Predictions of a model fitted to DFT for real and hypothetical materials (not first-principles results)

compound  space group  method  result
orthorhombic Si$_{2}$ON$_{2}$  Ima2  ML-DFT-r2SCAN  vibrational Helmholtz free energy at 100 K 114.6 meV per atom
monoclinic C$_{5}$H$_{5}$PdN$_{3}$O$_{6}$  C2/c  ML-r2SCAN+rVV10  electron DOS effective mass 6.8 mₑ